Estimated by a model fitted to DFT

When Pnma Pt2Ge3(201) on I4/mmm Sr4As2O(001) is calculated with ML-predicted r²SCAN+rVV10 (remark: this method failed a lab check: work of separation), the work of separation is 1.26 J/m^2.
We ran ML-predicted r²SCAN+rVV10 on cubic HoTe (100) on top of cubic DyH2 (111) and found that its work of separation is 1.04 J/m^2.
We ran ML-predicted r²SCAN+rVV10 on cubic BeSe (110) on top of cubic SrF2 (110) and found that its work of separation is 0.28 J/m^2.
When I4/mmm NbGa3(112) on Pm-3m MgPd(110) is calculated with ML-predicted r²SCAN+rVV10, the work of separation is 2.59 J/m^2.